Estimated by a model fitted to DFT

Calculations on the vacancy–Ta complex (V$_{\mathrm{O}}$–Ta$_{\mathrm{Ga}}$) in monoclinic IGZO (InGaZnO$_{4}$) [P2/m, No. 10] (an ordered alloy) with surrogate hybrid DFT (HSE06) (remark: shallow levels aren't counted) yield a transition level (+4/+2) above E$_{v}$ of 1.99 eV.

Calculations on the vacancy–Se complex (V$_{\mathrm{As}}$–Se$_{\mathrm{As}}$) in cubic aluminum arsenide with ML-estimated hybrid DFT (HSE06) (remark: shallow levels aren't counted) yield a transition level (+2/0) above E$_{v}$ of 0.92 eV.

With estimated hybrid DFT (HSE06), we obtain for the Re–La complex (Re$_{\mathrm{Hf}}$–La$_{\mathrm{Hf}}$) in monoclinic hafnia (remark: shallow levels aren't counted) a double acceptor level (-1/-2) above E$_{v}$ of 5 eV.

Calculations on the Na–P complex (Na$_{\mathrm{i}}$–P$_{\mathrm{O}}$) in monoclinic zirconium dioxide with ML-predicted hybrid DFT (HSE06) (remark: shallow levels aren't counted) yield a transition level (+4/0) above E$_{v}$ of 2.33 eV.

With ML-hybrid DFT (HSE06), we obtain for Ge on Ga's site next to Hf on Ga's site in wurtzite GaN [P63mc] (remark: shallow levels aren't counted) a transition level (+2/0) above E$_{v}$ of 3.19 eV.

With ML-estimated hybrid DFT (HSE06), we obtain for the Co–Y complex (Co$_{\mathrm{i}}$–Y$_{\mathrm{In}}$) in CuAu-I ordered As$_{2}$GaIn [P-4m2, No. 115] (an ordered alloy) (remark: shallow levels aren't counted) a double donor level (+2/+1) above E$_{v}$ of 0.04 eV.

With ML-predicted hybrid DFT (HSE06), we obtain for the Na–Mo complex (Na$_{\mathrm{i}}$–Mo$_{\mathrm{In}}$) in c-indium(III) oxide (remark: shallow levels aren't counted) a triple donor level (+3/+2) above E$_{v}$ of 1.98 eV.

Calculations on the Ta–Ca complex (Ta$_{\mathrm{Al}}$–Ca$_{\mathrm{Al}}$) in wurtzite aluminum nitride [P6$_{3}$mc, No. 186] with ML-predicted hybrid DFT (HSE06) (remark: shallow levels aren't counted) yield a donor level (+1/0) above E$_{v}$ of 4.08 eV.

With ML-predicted hybrid DFT (HSE06), we obtain for the vacancy–Te complex (V$_{\mathrm{Si}}$–Te$_{\mathrm{O}}$) in α-quartz silicon dioxide [P3$_{2}$21, No. 154] (remark: shallow levels aren't counted) a donor level (+1/0) above E$_{v}$ of 2.65 eV.

With surrogate hybrid DFT (HSE06), we obtain for the Ni–C complex (Ni$_{\mathrm{i}}$–C$_{\mathrm{O}}$) in cubic yttria [Ia-3, No. 206] (remark: shallow levels aren't counted) an acceptor ionization energy (0/-1) of 3.69 eV.

With ML-estimated hybrid DFT (HSE06), we obtain for the Sc–As complex (Sc$_{\mathrm{Hf}}$–As$_{\mathrm{O}}$) in monoclinic HZO (HfZrO$_{4}$) [Pc, No. 7] (an ordered alloy) (remark: shallow levels aren't counted) a transition level (+4/+2) above E$_{v}$ of 2.01 eV.

Calculations on the F–vacancy complex (F$_{\mathrm{i}}$–V$_{\mathrm{Sb}}$) in zinc-blende gallium antimonide with ML-predicted hybrid DFT (HSE06) (remark: shallow levels aren't counted) yield a transition level (0/-2) above E$_{v}$ of 0.67 eV.

With estimated hybrid DFT (HSE06), we obtain for B on Sn's site next to Sb on Sn's site in rutile SnO2 [P42/mnm] (remark: shallow levels aren't counted) a donor level (+1/0) above E$_{v}$ of 0.58 eV.

With ML-hybrid DFT (HSE06), we obtain for Mn on Ge's site next to Si on Ge's site in rutile GeO2 [P42/mnm] (remark: shallow levels aren't counted) a donor level (+1/0) above E$_{v}$ of 1.24 eV.

With estimated hybrid DFT (HSE06), we obtain for the Mg–Al complex (Mg$_{\mathrm{Si}}$–Al$_{\mathrm{Si}}$) in 3C-silicon carbide (remark: shallow levels aren't counted) a triple acceptor level (-2/-3) above E$_{v}$ of 1.77 eV.

Calculations on the Be–Ag complex (Be$_{\mathrm{B}}$–Ag$_{\mathrm{B}}$) in h-boron nitride [P6$_{3}$/mmc, No. 194] with ML-predicted hybrid DFT (HSE06) (remark: shallow levels aren't counted) yield a donor level (+1/0) above E$_{v}$ of 0.55 eV.

With surrogate hybrid DFT (HSE06), we obtain for the O–Li complex (O$_{\mathrm{i}}$–Li$_{\mathrm{Al}}$) in alpha-aluminum oxide [R-3c, No. 167] (remark: shallow levels aren't counted) a donor level (+1/0) above E$_{v}$ of 0.92 eV.

With surrogate hybrid DFT (HSE06), we obtain for the Zn–Zn complex (Zn$_{\mathrm{i}}$–Zn$_{\mathrm{i}}$) in zincite (zinc(II) oxide) (remark: shallow levels aren't counted) a transition level (+4/+2) above E$_{v}$ of 1.99 eV.

Calculations on the Ni–Ti complex (Ni$_{\mathrm{i}}$–Ti$_{\mathrm{Be}}$) in wurtzite beryllia [P6$_{3}$mc, No. 186] with ML-estimated hybrid DFT (HSE06) (remark: shallow levels aren't counted) yield a transition level (-2/-4) above E$_{v}$ of 9.29 eV.

Calculations on the Na–Cr complex (Na$_{\mathrm{i}}$–Cr$_{\mathrm{i}}$) in sinoite (disilicon dinitride oxide) with surrogate hybrid DFT (HSE06) (remark: shallow levels aren't counted) yield a triple donor level (+3/+2) above E$_{v}$ of 0.5 eV.

Calculations on the Ta–Ga complex (Ta$_{\mathrm{Mo}}$–Ga$_{\mathrm{Mo}}$) in molybdenite (molybdenum disulphide) [P6$_{3}$/mmc, No. 194] with ML-estimated hybrid DFT (HSE06) (remark: shallow levels aren't counted) yield a double acceptor level (-1/-2) above E$_{v}$ of 0.67 eV.

Calculations on B on Hf's site next to Cd on Si's site in HfSiO4 [I41/amd] with ML-hybrid DFT (HSE06) (remark: shallow levels aren't counted) yield a donor level (+1/0) above E$_{v}$ of 0.58 eV.

Calculations on the F–Cl complex (F$_{\mathrm{Se}}$–Cl$_{\mathrm{Se}}$) in 2H-tungsten diselenide with estimated hybrid DFT (HSE06) (remark: shallow levels aren't counted) yield a double donor level (+2/+1) above E$_{v}$ of 0.51 eV.

Calculations on Mg on Zn's site next to interstitial F in zinc-blende ZnSe [F-43m] with estimated hybrid DFT (HSE06) (remark: shallow levels aren't counted) yield an acceptor ionization energy (0/-1) of 0.26 eV.

Calculations on the Co–Si complex (Co$_{\mathrm{i}}$–Si$_{\mathrm{Ga}}$) in cubic gallium(III) phosphide with ML-hybrid DFT (HSE06) (remark: shallow levels aren't counted) yield a double donor level (+2/+1) above E$_{v}$ of 1.35 eV.

Calculations on the Cr–Hf complex (Cr$_{\mathrm{i}}$–Hf$_{\mathrm{Ti}}$) in rutile (titania) with ML-hybrid DFT (HSE06) (remark: shallow levels aren't counted) yield a double donor level (+2/+1) above E$_{v}$ of 2.32 eV.

With ML-hybrid DFT (HSE06), we obtain for the Sn–La complex (Sn$_{\mathrm{Mg}}$–La$_{\mathrm{Mg}}$) in periclase (magnesia) (remark: shallow levels aren't counted) a donor level (+1/0) above E$_{v}$ of 5.89 eV.

Calculations on the Re–Ge complex (Re$_{\mathrm{La}}$–Ge$_{\mathrm{La}}$) in hexagonal lanthana with surrogate hybrid DFT (HSE06) (remark: shallow levels aren't counted) yield a transition level (+5/+4) above E$_{v}$ of 1.58 eV.

Calculations on the Te–Na complex (Te$_{\mathrm{O}}$–Na$_{\mathrm{Ga}}$) in beta-gallium(III) oxide with ML-estimated hybrid DFT (HSE06) (remark: shallow levels aren't counted) yield a transition level (+2/0) above E$_{v}$ of 1.96 eV.

With ML-hybrid DFT (HSE06), we obtain for Ga on C's site next to Mg on C's site in C [Fd-3m] (remark: shallow levels aren't counted) a double donor level (+2/+1) above E$_{v}$ of 0.25 eV.

Calculations on the N–P complex (N$_{\mathrm{i}}$–P$_{\mathrm{As}}$) in zinc-blende gallium(III) arsenide [F-43m, No. 216] with ML-estimated hybrid DFT (HSE06) (remark: shallow levels aren't counted) yield a donor level (+1/0) above E$_{v}$ of 0.41 eV.

Calculations on the Mn–F complex (Mn$_{\mathrm{Sn}}$–F$_{\mathrm{O}}$) in alpha-stannous oxide with ML-hybrid DFT (HSE06) (remark: shallow levels aren't counted) yield a donor level (+1/0) above E$_{v}$ of 0.27 eV.